Machine-learning estimates, not calculations

cubic SrMg (111)/rhombohedral CaGa₂As₂ (101̄4) | ML-estimated r2SCAN+rVV10 (remark: this method failed a lab check: work of separation) | ideal work of separation 1.2 J/m2